{"compound": "Ba1 Mg2 S3", "space_group": "Immm", "method": "ML-DFT (r2SCAN)", "εs": 14.6}
{"compound": "Cs1 Cu1 Hf1 S3", "space_group": "P2_1/m", "method": "ML-r2SCAN+rVV10", "electron effective mass [mₑ]": 0.72}